Surrogate-model predictions

ML-predicted HSE06 predicts that I in interstitial configuration, q = +1 in polar orthorhombic HfO2 has a migration barrier of 1.16 eV.

surrogate r2SCAN predicts that Cd(N) diffusing via V(N) in ZrN (rock-salt) has a migration barrier of 3.69 eV.

ML-estimated HSE06 predicts that interstitial Ge atoms with charge 0 in ZnS (space group F-43m) (zinc-blende) has an energy barrier for diffusion (excluding formation) of 0.8 eV.

estimated r2SCAN predicts that Ge_int [+4] in LiTaO3 (rhombohedral) has a rate-limiting migration barrier of 2.46 eV.

surrogate r2SCAN predicts that O hopping via vacancies in SiC (space group P63mc) (4H, on C's site, paired with a vacancy of C, charge +1) has a migration energy of 3.81 eV.

ML-r2SCAN predicts that the 0 state of vacancy-mediated N_As (V_As partner) in AlAs (zinc-blende) has a diffusion barrier of 2.85 eV.

ML-predicted r2SCAN predicts that Pt migration by the interstitial mechanism in ZrO2 (space group P42/nmc) (tetragonal, charge +2) has a long-range migration barrier of 2.43 eV.

estimated r2SCAN predicts that the +2 state of Mo_Zn–V_Zn pair in wurtzite ZnO has a diffusion barrier of 1.99 eV.